# Output of a DFT surrogate for materials that may not exist (not first-principles results)

With ML-r²SCAN+U, we obtain for orthorhombic Cs4Cl3F (space group Cmmm) a CBM effective mass of 0.42 m₀.

Calculations on Sr2MgTe3 (space group Pnma) with ML-r²SCAN+rVV10 yield a CBM effective mass of 0.43 m₀.

Calculations on trigonal CuZn2FeO4 (space group P-3m1) with ML-r2SCAN yield a CBM effective mass of 6.2 m₀.

With ML-r2SCAN, we obtain for KBiW2O8 (space group Pnna) a CBM effective mass of 2.07 m₀.